Estimates for ideal, clean interfaces

formula  theory  remark  ideal work of separation [J m⁻²]
cubic RbH(110) covered by tetragonal Ta2Ni(110)  ML-estimated r2SCAN+rVV10  this method failed a lab check: work of separation  1.58
trirutile MgSb2O6(001) covered by B2 HoRh(110)  ML-estimated r2SCAN+rVV10  this method failed a lab check: work of separation  3.88
anti-rutile-structured Ti2N(101) with a Ni(001) overlayer  ML-estimated r2SCAN+rVV10  this method has passed no lab check, and failed one on pairs that react  3.93
orthorhombic Bi2SiO5(110) covered by tetragonal CuInS2(110)  ML-estimated r2SCAN+rVV10  -  0.99
rock salt-structured KCl(001) with a Ba(110) overlayer  ML-estimated r2SCAN+rVV10  this method failed a lab check: a work of adhesion's change between two substrates  0.22
P-6m2 TaN(10-11) on Cmcm ZrSi2(010)  ML-estimated r2SCAN+rVV10  -  4.32
Ni(111) on In2O3(0001) (corundum structure)  ML-estimated r2SCAN+rVV10  this method failed a lab check: a work of adhesion's change between two substrates  1.58
cubic antiperovskite Ca3PN(100) covered by cubic NaF(100)  ML-estimated r2SCAN+rVV10  -  0.48